Rough figures, taken from calculations and perturbed at random.

The value we adopt for the approximate DFT-r2SCAN lowest energy found at a separation of 3.84 Å relative to the nearest-neighbor pair (charge state -2) of the zirconium-carbon pair (Zr_Hf–C_O) in m-hafnia is -0.08 eV.
Note on C on N's site next to Sc on Ga's site in wurtzite GaN (P63mc): lowest energy found at a separation of 3.74 Å relative to the nearest-neighbor pair (charge state -1) with approximate DFT-r2SCAN is -0.45 eV.
For the lowest energy found at a separation of 4.65 Å relative to the nearest-neighbor pair (charge state -4) of the vacancy-nitrogen pair (V_La–N_O) in rhombohedral perovskite LAO, approximate DFT-r2SCAN yields -0.2 eV.
Note that the approximate DFT-r2SCAN lowest energy found at a separation of 5.45 Å relative to the nearest-neighbor pair (charge state 0) for the arsenic-aluminum pair (As_Si–Al_Si) in diamond cubic silicon (Fd-3m) is about 0.6 eV.
The approximate DFT-r2SCAN functional places the lowest energy found at a separation of 4.2 Å relative to the nearest-neighbor pair (charge state -2) for the scandium-nitrogen pair (Sc_Hf–N_O) in ordered Hf0.5Zr0.5O2 (Pc, ordered alloy structure) at -0.19 eV.
For Ti on In's site next to a vacancy of O in bixbyite In2O3 (Ia-3), approximate DFT-r2SCAN gives the lowest energy found at a separation of 4.98 Å relative to the nearest-neighbor pair (charge state +3) as 0.1 eV.
Applied to the strontium-carbon pair (Sr_Hf–C_O) in baddeleyite-type hafnia, approximate DFT-r2SCAN gives the lowest energy found at a separation of 4.24 Å relative to the nearest-neighbor pair (charge state -4) as about -1.0 eV.
The lowest energy found at a separation of 4.34 Å relative to the nearest-neighbor pair (charge state -2) for F on O's site next to a vacancy of In in bixbyite In2O3 (Ia-3), according to approximate DFT-r2SCAN, is about 0.41 eV.
If approximate DFT-r2SCAN is used for the lithium-boron pair (Li_Al–B_Al) in wurtzite aluminum nitride, the resulting lowest energy found at a separation of 4.37 Å relative to the nearest-neighbor pair (charge state -2) is 0.37 eV.
Within the approximate DFT-r2SCAN approximation, the lowest energy found at a separation of 4.5 Å relative to the nearest-neighbor pair (charge state 0) for the germanium-beryllium pair (Ge_Ga–Be_Ga) in alpha-gallium nitride takes the value about 0.1 eV.
Estimated lowest energy found at a separation of 4.12 Å relative to the nearest-neighbor pair (charge state -2) for N on O's site next to N on O's site in rutile SnO2 (P42/mnm) (approximate DFT-r2SCAN): about 0.0 eV.
Note that the approximate DFT-r2SCAN lowest energy found at a separation of 4.37 Å relative to the nearest-neighbor pair (charge state 0) for Be on Al's site next to Ge on Al's site in wurtzite AlN (P63mc) is about 0.2 eV.
When the titanium-oxygen pair (Ti_Mo–O_S) in 2H-molybdenum disulphide is treated with approximate DFT-r2SCAN, the lowest energy found at a separation of 4.61 Å relative to the nearest-neighbor pair (charge state -2) is about 0.33 eV.
For the tin-fluorine pair (Sn_Zn–F_O) in wurtzite zinc oxide (P6_3mc), we find the approximate DFT-r2SCAN lowest energy found at a separation of 3.79 Å relative to the nearest-neighbor pair (charge state +3) to be -0.73 eV.
Approximate DFT-r2SCAN | the sulfur-beryllium pair (S_N–Be_Ga) in wurtzite gallium nitride | lowest energy found at a separation of 4.54 Å relative to the nearest-neighbor pair (charge state 0) | 0.7 eV
